Machine-learning estimates, not calculations

With ML-r2SCAN+rVV10, we obtain for Pt2Si(112) [I4/mmm] deposited on Sr2Sn(001) [Pnma] (remark: this method failed a lab check: work of separation) a work of separation W_sep of 2.17 J m⁻².

With ML-r2SCAN+rVV10, we obtain for P-3m1 Sc2C(0001) on P63mc ZnO(0001)B (remark: this method failed a lab check: work of separation) a work of separation W_sep of 4.53 J m⁻².